Machine-learning estimates, not calculations

ML-estimated r²SCAN+rVV10 predicts that Cmcm YGe3(001) on R-3 CrGeTe3(0001) (remark: this method failed a lab check: work of separation) has an interface separation energy of 0.55 J/m^2. ML-estimated r²SCAN+rVV10 predicts that I-42d CaGeN2(001) on P21/c Bi2O3(10-1) has an interface separation energy of 1.08 J/m^2. ML-estimated r²SCAN+rVV10 gives Ga(010) on BeAl2O4(101) (olivine structure) (remark: this method failed a lab check: a work of adhesion's change between two substrates) a work of interfacial separation per unit area of 0.89 J/m^2. ML-estimated r²SCAN+rVV10 predicts that the HgF2 (111) (Fm-3m)/Er2O2Se (0001) (P-3m1) interface has an interface separation energy of 1.76 J/m^2. ML-estimated r²SCAN+rVV10 gives the Al (100) (Fm-3m)/Rh2P (100) (Fm-3m) interface an interface separation energy of 6.05 J/m^2. ML-estimated r²SCAN+rVV10 predicts that the Zr (0001) (P6_3/mmc)/SrBi2Ta2O9 (110) (Cmc2_1) interface (remark: this method failed a lab check: work of separation) has an interface separation energy of 3.36 J/m^2. ML-estimated r²SCAN+rVV10 predicts that I4/mcm Ta2Si(101) on P4/nmm TaMoN(001) has an interface separation energy of 2.82 J/m^2. ML-estimated r²SCAN+rVV10 gives the ZnCO3 (10-14) (R-3c)/MgF2 (100) (P4_2/mnm) interface an interface separation energy of 0.7 J/m^2. ML-estimated r²SCAN+rVV10 gives the CrB (010) (Cmcm)/MgGeAs2 (100) (I-42d) interface (remark: this method failed a lab check: work of separation) an interface separation energy of 3.21 J/m^2. ML-estimated r²SCAN+rVV10 gives the LaCuO3 (01-12) (R-3c)/Pt2Si3 (10-10) (P6_3/mmc) interface an interface separation energy of 4.36 J/m^2. ML-estimated r²SCAN+rVV10 predicts that the Si (111) (Fd-3m)/HgCdTe2 (001) (P-4m2) [zincblende (100)] interface has an interface separation energy of 1.33 J/m^2. ML-estimated r²SCAN+rVV10 gives the C49-structured TiSi2 (111)/La (111) interface (remark: this method has passed no lab check, and failed one on pairs that react) a work of interfacial separation per unit area of 2.85 J/m^2. ML-estimated r²SCAN+rVV10 gives the LiI (111) (Fm-3m)/SnSe (010) (Cmcm) interface an interface separation energy of 0.34 J/m^2. ML-estimated r²SCAN+rVV10 gives the Ti3InN (111) (Pm-3m)/Pd (110) (Fm-3m) interface an interface separation energy of 4.63 J/m^2. ML-estimated r²SCAN+rVV10 predicts that Fm-3m TiN(100) on Fm-3m Ac(100) has an interface separation energy of 1.45 J/m^2. ML-estimated r²SCAN+rVV10 gives the Ni3Se2 (10-11) (R32)/CrO2 (100) (P4_2/mnm) interface an interface separation energy of 0.88 J/m^2. ML-estimated r²SCAN+rVV10 predicts that the YPt3 (100) (Pm-3m)/Co (111) (Fm-3m) interface has an interface separation energy of 3.81 J/m^2. ML-estimated r²SCAN+rVV10 gives Pmmn Ag3Sn(100) on Pbam Ru5Si3(010) an interface separation energy of 2.52 J/m^2. ML-estimated r²SCAN+rVV10 predicts that Fm-3m LaMg3(111) on Pnnm CaCl2(110) (remark: this method failed a lab check: work of separation) has an interface separation energy of 0.55 J/m^2. ML-estimated r²SCAN+rVV10 gives the Au (111) (Fm-3m)/ZrS (001) (P4/nmm) interface an interface separation energy of 1 J/m^2. ML-estimated r²SCAN+rVV10 predicts that P63/mmc WB2(10-12) on Pmc21 AlGaN2(010) [wurtzite (10-10)] (remark: this method failed a lab check: work of separation) has an interface separation energy of 2.41 J/m^2. ML-estimated r²SCAN+rVV10 predicts that K(110) on NbC(001) (rock salt structure) (remark: this method has passed no lab check, and failed one on pairs that react) has a work of interfacial separation per unit area of 0.74 J/m^2. ML-estimated r²SCAN+rVV10 gives the Si3Ge (112) (P-4m2) [diamond structure (110)]/TbNiSb (110) (F-43m) interface an interface separation energy of 2.09 J/m^2. ML-estimated r²SCAN+rVV10 predicts that the Co2B (211) (I4/mcm)/Mo (110) (Im-3m) interface has an interface separation energy of 5.18 J/m^2.